crystal, symmetry, system, method, position of filled surface states above the valence band edge [eV]
BaCd₂Ge₃O₉, P1̄, (010) surface plane, ML-r²SCAN, 0.327
BaAu2Te2, I41/amd, (110) surface, ML-r2SCAN+rVV10, 0.137
F₆HfPd, Fm3̄m, (110) surface plane, ML-r2SCAN+U, 0.272
P₂Se₆Ti, R3, (0001) surface plane, ML-r²SCAN, 0.153
Bi₂Ge₂In₂Nb₂O₁₅, R3m, (112̄0) surface plane, ML-r²SCAN, 0.259
NiO₆P₂, C2/c, (010) surface plane, ML-r²SCAN, 0.482
AlBe₂Ge₂N₅, P2₁, (210) surface plane, ML-r²SCAN, 0.470
O₅Te₂Zn, Pbcn, (010) surface plane, ML-r²SCAN, 0.125
AlCaDyO₄, Pnma, (301) surface plane, ML-r²SCAN, 0.77
MgO₄Te, P2/c, (111̄) surface plane, ML-r²SCAN, 0.390
Ca₂MgO₆W, P1, (001) surface plane, ML-r²SCAN, 0.263
NiCrF5, P-1, (010) surface, ML-r2SCAN+U, 0.60